# Approximate values from a learned model for possibly hypothetical materials

ML-r²SCAN+U predicts that CdPt3O6 (Amm2) has an effective mass of a hole (m*h) of 0.99 mₑ. ML-HSE06 with spin-orbit coupling where it matters, averaged at 300 K, over all directions gives monoclinic Ag1 As1 S2 (C2/c) a HSE06 mean hole effective mass mh* of 1.18 mₑ. ML-r2SCAN predicts that orthorhombic C1 La2 N6 Zn4 (Pnma) has an effective mass of a hole (m*h) of 1.29 mₑ. ML-r²SCAN+rVV10 predicts that Al3Ga3Pb2F16 (C2/c) has an effective mass of a hole (m*h) of 5.5 mₑ.